All values below are estimates from a machine-learned model of what the named method would give, not calculations or measurements. Some random noise has been added.

With surrogate r²SCAN, the interfacial segregation energy (energy at the preferred interface site, taking the semiconductor interior as zero) for tin occupying one Si site at the silicon(001) face beneath a layer of ZrAg (relaxed from COD 1509569) (remark: an idealized interface) is about -0.37 eV.
For cadmium(0001) on zirconia(111) (baddeleyite structure) with oxygen impurities at 9.4e14 cm⁻² between them (remark: not checked against measurements), the impurity-modified work of separation at the surrogate r²SCAN level of theory is 0.8 J m⁻².
For the titanium(0001)-on-zinc fluoride (100) (rutile type) interface carrying hydrogen at an areal density of 13.7 nm^-2 (remark: this method has passed no lab check, and failed one on pairs that react), the separation energy per unit area (after relaxation, impurity kept on the side that minimizes the energy) at the surrogate r2SCAN+rVV10 level of theory is 1.8 J m⁻².
According to surrogate HSE, the binding energy (neutral defects, energy cost of separating the pair) for the Ru-Zr pair (Ru_Zn–Zr_Zn) in cubic zinc sulfide equals 2.3 eV.
Surrogate r²SCAN relaxed interfacial work of separation for the rhenium(0001)/palladium monosilicide (011) (MnP type) boundary decorated with an amount of oxygen equivalent to 0.58 ML (remark: not checked against measurements): 1.2 J m⁻².
We consider zinc substituting for Si located at the SiGe(001)/nickel germanide boundary (remark: an idealized interface), for which the surrogate r²SCAN segregation energy (dopant energy at the best interface site minus that inside the semiconductor) is -0.9 eV.
